Surrogate-model predictions

Q: What does ML-predicted r²SCAN+rVV10 give for Ta(110) grown on CaMg<sub>2</sub>N<sub>2</sub>(10-11) (remark: this method failed a lab check: work of separation)?
A: The work of separation (WoS) is 1.53 J/m².